1. Cs4AuI2Br (#10): ML-r2SCAN+rVV10 hole mass 4.1 m_e
2. K3YTa2O8 (P3m1): ML-hybrid DFT (HSE06) predicted band gap 5.81 eV